These calculated values have been blurred a little, so none is exact

{"compound": "ferroelectric orthorhombic HfO2", "system": "N_O–Ta_Hf pair", "method": "approximate DFT-HSE06", "E_b (energy cost of separating the pair) for N_O^+3 + Ta_Hf^+1 ⇌ (N_O-Ta_Hf)^+4 [eV]": 0.01}
{"compound": "monoclinic HfZrO4 (hafnium zirconium oxide)", "space_group": "Pc", "system": "W_Hf–H_i pair, chemically ordered alloy", "method": "approximate DFT-HSE06", "E_b (energy cost of separating the pair) for W_Hf^+1 + H_i^+1 ⇌ (W_Hf-H_i)^+2 [eV]": -0.38}
{"compound": "cubic Y2O3", "space_group": "Ia-3", "system": "vacancy of O next to interstitial H", "method": "approximate DFT-HSE06", "E_b (energy cost of separating the pair) for Vac_O^-1 + H_i^-1 ⇌ (Vac_O-H_i)^-2 [eV]": -0.19}
{"compound": "α-Al2O3", "space_group": "R-3c", "system": "Cl on O's site next to a vacancy of Al", "method": "approximate DFT-HSE06", "remark": "Cl_O–v_Al can rearrange into a lower defect; v_Al can rearrange into a lower defect", "E_b (energy cost of separating the pair) for Cl_O^+1 + Vac_Al^-1 ⇌ (Cl_O-Vac_Al)^0 [eV]": 3.49}
{"compound": "wurtzite GaN", "system": "Al_Ga–C_N pair", "method": "approximate DFT-HSE06", "E_b (energy cost of separating the pair) for Al_Ga^0 + C_N^-1 ⇌ (Al_Ga-C_N)^-1 [eV]": -0.24}
{"compound": "diamond cubic Si", "system": "C_Si–H_i pair", "method": "approximate DFT-HSE06", "E_b (energy cost of separating the pair) for C_Si^0 + H_i^0 ⇌ (C_Si-H_i)^0 [eV]": 1.2}
{"compound": "alpha-quartz SiO2", "space_group": "P3221", "system": "Al_Si–F_i pair", "method": "approximate DFT-HSE06", "remark": "Al_Si–F_i(0) can rearrange into a lower defect; Al_Si–F_i can rearrange into a lower defect; F_i can rearrange into a lower defect", "E_b (energy cost of separating the pair) for Al_Si^0 + F_i^0 ⇌ (Al_Si-F_i)^0 [eV]": 2.11}